# ML estimates for materials that may not exist (not simulated directly)

When orthorhombic intermetallic Ca<sub>2</sub>Mg<sub>3</sub>Cu<sub>9</sub> [C222, No. 21] is calculated with ML-r2SCAN, the reflectance at a wavelength of 550 nm is 69.1 %.

We ran ML-r2SCAN on O4Au3Al [Pmm2] and found that its reflectance at a wavelength of 550 nm is 26.1 %.